Estimates for ideal, clean interfaces

ML-predicted r²SCAN+rVV10 run on film of La (111) on N-terminated TaN (11−21) (ε-TaN type) (remark: this method has passed no lab check, and failed one on pairs that react) finished: ideal work of separation (W_sep) = 3.06 J/m^2
ML-predicted r²SCAN+rVV10 run on NiMnSb (100) on a CoAl (110) substrate finished: separation work = 3.56 J/m^2
ML-predicted r²SCAN+rVV10 run on Cmcm Nb2B3(111) on I41/amd MoB(001) finished: separation work = 3.92 J/m^2
ML-predicted r²SCAN+rVV10 run on Bi (0001) on a PtTe2 (0001) substrate finished: separation work = 0.4 J/m^2
ML-predicted r²SCAN+rVV10 run on CuInO2 (01-12) on a ZnF2 (110) substrate finished: separation work = 0.72 J/m^2
ML-predicted r²SCAN+rVV10 run on P42/n Nb3Si(100) on Pnma TiSi(210) finished: separation work = 3.59 J/m^2
ML-predicted r²SCAN+rVV10 run on Pm-3m ScPd3(100) on Fm-3m SrO(100) (remark: this method failed a lab check: work of separation) finished: separation work = 1.09 J/m^2
ML-predicted r²SCAN+rVV10 run on film of TiN (001) on ζ-Fe2N-type V2C (111) (remark: this method has passed no lab check, and failed one on pairs that react) finished: ideal work of separation (W_sep) = 3.03 J/m^2
ML-predicted r²SCAN+rVV10 run on SiC (100) (F-43m) on a HgI2 (001) substrate finished: separation work = 1.94 J/m^2
ML-predicted r²SCAN+rVV10 run on FeCo (110) on an Ir2P (110) substrate finished: separation work = 4.52 J/m^2
ML-predicted r²SCAN+rVV10 run on Pm-3m TiIr3(100) on Pnma Cs2S(100) (remark: this method failed a lab check: work of separation) finished: separation work = 0.67 J/m^2
ML-predicted r²SCAN+rVV10 run on Tc (0001) on a Mo3Ga (110) substrate finished: separation work = 5.18 J/m^2
ML-predicted r²SCAN+rVV10 run on film of TiAl (101) on matlockite-type BiOCl (001) (remark: this method failed a lab check: a work of adhesion's change between two substrates) finished: ideal work of separation (W_sep) = 0.57 J/m^2
ML-predicted r²SCAN+rVV10 run on Ba2ZrS4 (001) on a PbTe (100) substrate finished: separation work = 0.5 J/m^2
ML-predicted r²SCAN+rVV10 run on Fm-3m Ca(110) on Fd-3m PrMg2(111) finished: separation work = 1.35 J/m^2
ML-predicted r²SCAN+rVV10 run on TiO (201) on an Ag2F (01-11) substrate finished: separation work = 2.8 J/m^2
ML-predicted r²SCAN+rVV10 run on VTc (110) on a RbHoSe2 (10-14) substrate (remark: this method failed a lab check: work of separation) finished: separation work = 1.48 J/m^2
ML-predicted r²SCAN+rVV10 run on I4/mmm MoSi2(001) on I41/amd ThSiO4(100) (remark: this method failed a lab check: work of separation) finished: separation work = 1.63 J/m^2
ML-predicted r²SCAN+rVV10 run on PdGe (111) on a Pt2Ge (10-10) substrate finished: separation work = 2.84 J/m^2
ML-predicted r²SCAN+rVV10 run on Im-3m W(110) on P21/c Sr2B2O5(101) (remark: this method failed a lab check: work of separation) finished: separation work = 0.38 J/m^2
ML-predicted r²SCAN+rVV10 run on TaTe2 (20-1) on a SrPd5 (0001) substrate finished: separation work = 1.7 J/m^2
ML-predicted r²SCAN+rVV10 run on LaSe (100) on a CuPN2 (101) substrate (remark: this method failed a lab check: work of separation) finished: separation work = 2.93 J/m^2
ML-predicted r²SCAN+rVV10 run on Pm-3n Mo3Si(100) on Fm-3m ZrN(100) finished: separation work = 2.67 J/m^2
ML-predicted r²SCAN+rVV10 run on MoP (10-10) on a TaN (10-11) (P-6m2) substrate finished: separation work = 3.78 J/m^2